Estimates from a network trained on simulations:

[ML-r2SCAN with HSE06 band edges] BaCdZnP2 in Cmc21, Cd vacancy (remark: further charges may be stable): (0/1-) defect level above the top of the valence band = 0.03 eV
[ML-r²SCAN] NdScCl3 in C2/m: electronic contribution to the dielectric constant from r2SCAN = 7.50